According to ML-r2SCAN, the Cu2 O8 Sn3 (010) surface (C2/c) (from the bulk band edges) has an ionization energy of 6.7 eV. At the ML-HSE06 level, the (111) surface of CsGaSbSe3 (Pc) (from the bulk band edges) shows an ionization energy of 5.2 eV. According to ML-HSE06, the (121) surface of CsSeCN (Pnma) (from the bulk band edges) has an ionization energy of 6.0 eV. At the ML-r2SCAN level, the (110) surface of BaAl4Ta2O12 (I4/m) (from the bulk band edges) shows an ionization energy of 5.8 eV. According to ML-HSE06, the Pd1 S2 Sr1 (130) surface (Cmcm) (from the bulk band edges) has an ionization energy of 5.2 eV. According to ML-HSE06, the N2 W1 (11-21) surface (P-6m2) (from the bulk band edges) has an ionization energy of 5.3 eV. At the ML-r2SCAN+rVV10 level, the (100) surface of Ga4SiSb2S (I-42m) (from the bulk band edges) shows an ionization energy of 4.8 eV. According to ML-r2SCAN, the Ba1 Cd2 O3 (013) surface (Immm) (from the bulk band edges) has an ionization energy of 4.1 eV. At the ML-r2SCAN+U level, the Ca5 O8 (100) surface (C2/m) (from the bulk band edges) shows an ionization energy of 4.8 eV. At the ML-HSE06 level, the Al2 As3 Ga1 (010) surface (Cc) (from the bulk band edges) shows an ionization energy of 5.7 eV. According to ML-HSE06, the (3-2-12) surface of Ca6InGa(BO3)6 (R-3) (from the bulk band edges) has an ionization energy of 7.5 eV. At the ML-HSE06 level, the Cr1 F1 O4 S1 (10-1) surface (C2/c) (from the bulk band edges) shows an ionization energy of 9.4 eV. At the ML-HSE06 level, the (110) surface of Li2CuAsS4 (I-4) (from the bulk band edges) shows an ionization energy of 6.6 eV. At the ML-r2SCAN level, the Ba2 Hf7 O16 (10-11) surface (R-3) (from the bulk band edges) shows an ionization energy of 6.2 eV. According to ML-HSE06, the Ag1 Al2 Li1 O8 Zn4 (010) surface (P21) (from the bulk band edges) has an ionization energy of 6.8 eV. At the ML-HSE06 level, the Au2 In1 Sn1 Th1 Y1 (001) surface (P-4m2) (from the bulk band edges) shows an ionization energy of 4.1 eV. At the ML-HSE06 level, the O3 Sn1 V1 (100) surface (P21/c) (from the bulk band edges) shows an ionization energy of 5.0 eV. According to ML-HSE06, the Ca3 Cd1 F18 Mg2 Rb6 (10-12) surface (P3) (from the bulk band edges) has an ionization energy of 8.7 eV. At the ML-r2SCAN+rVV10 level, the Cu1 Ga2 S2 Sb1 (116) surface (I-4m2) (from the bulk band edges) shows an ionization energy of 4.9 eV. At the ML-HSE06 level, the Br6 Ce1 Cs2 Na1 (311) surface (Fm-3m) (from the bulk band edges) shows an ionization energy of 6.4 eV. At the ML-r2SCAN level, the Al2 Ca3 O6 (110) surface (I4/mmm) (from the bulk band edges) shows an ionization energy of 5.1 eV. According to ML-r2SCAN+U, the (100) surface of Ra2CaPuO6 (C2) (from the bulk band edges) has an ionization energy of 3.7 eV. According to ML-r2SCAN, the Cr1 Lu2 O6 (010) surface (Pc) (from the bulk band edges) has an ionization energy of 7.3 eV. At the ML-HSE06 level, the K3 Sb1 Se3 (100) surface (P213) (from the bulk band edges) shows an ionization energy of 4.6 eV. At the ML-HSE06 level, the Ba1 F6 Pt1 (10-11) surface (R-3m) (from the bulk band edges) shows an ionization energy of 8.7 eV. At the ML-r2SCAN level, the Cs1 F3 Li1 (101) surface (I4/mcm) (from the bulk band edges) shows an ionization energy of 7.3 eV. At the ML-HSE06 level, the F6 Sn1 Zr1 (100) surface (Fm-3m) (from the bulk band edges) shows an ionization energy of 8.2 eV. According to ML-r2SCAN+rVV10, the Ca3 F16 Mg5 (100) surface (C2/c) (from the bulk band edges) has an ionization energy of 9.0 eV. At the ML-r2SCAN level, the Be2 Se4 Si1 (102) surface (I-42m) (from the bulk band edges) shows an ionization energy of 6.4 eV. At the ML-HSE06 level, the Al3 As5 Ba3 (10-17) surface (R-3c) (from the bulk band edges) shows an ionization energy of 4.2 eV. At the ML-HSE06 level, the Bi3 S6 Sc1 (10-1) surface (P21/m) (from the bulk band edges) shows an ionization energy of 5.4 eV. According to ML-HSE06, the Mn2 O8 V3 (100) surface (C2/m) (from the bulk band edges) has an ionization energy of 4.9 eV.